Estimates, from a fitted model

For each compound: ML-estimated ΔH_f [eV/atom]; ML-estimated volume modulus [GPa]; ML-estimated volume per atom [Å³]
CuI₂: -0.23 17.6 32.1
Cu₂O₄Pt: -0.71 146 11.21
Al₂IrO₅: -2.4 227 9.55
B₂I₄Mn₂O₁₅: -1.2 44.8 13.70
Au₄Ga₂Li: -0.32 111 16.27
monoclinic Ag₃N₃W (Cc, monoclinic): 0.18 73 15.00
Dy₂O₇S₂: -2.7 88 13.09
IrSn₃: -0.30 108 21.8
Co₂OTi: -1.2 216 10.65
AgO₃S: -1.1 35.6 13.65
O₄RuSi: -2.1 158 10.44
KS₉Te₂W₃Y: -0.8 25.1 26.3
NiPd₂: -0.04 184 13.58
Te2C: 0.8 8.9 31.8
BiS₃: -0.26 29.2 23.8
CdO₃S₂: -1.3 41.6 15.70
CaCu₂: -0.13 64 18.38
As₂Ca₃: -1.3 44.5 28.2
AlBrO: -2.5 36.7 18.42
AlPt₂Ti: -0.9 202 15.04
Br₄PtTl₂: -0.73 14.2 33.3
Eu₂Lu₉Nb₅O₂₈: -3.6 159 12.73
K3Ag(MoO4)2: -1.9 35.4 16.87
AlH4Rb: -0.29 10.1 17.65